## hexagonal GeMg4N8Na2Ta2 (P63mc, hexagonal)
ML-r2SCAN meta-GGA results
Poisson ratio: 0.280